Machine-learning estimates, not calculations

estimated HSE06 gives a complex of substitutional hafnium on the oxygen sublattice and tungsten in place of one hafnium atom in polar orthorhombic HfO2 (remark: shallow levels aren't counted) a transition level above valence band (+6/+4) of 2.36 eV.